compound, space group, method, result
Mn3Cr4CuSe2Cl4O10, No. 11, ML-r2SCAN+U+rVV10, distance to the next valence band of its spin 0.014 eV
Y4Cr2InGe4, C2/m, ML-r²SCAN, daylight through a 10 nm film 23.7 %